Estimates for ideal, clean interfaces

| compound | theory | remark | work of interfacial separation [J m-2] |
|---|---|---|---|
| Pm-3n Mo3Ga(111) on P63/mmc Lu(0001) | surrogate r2SCAN+rVV10 | - | 4 |
| Pnnm Ti2Se(010) on Fm-3m Na2S(111) | surrogate r2SCAN+rVV10 | this method failed a lab check: work of separation | 0.77 |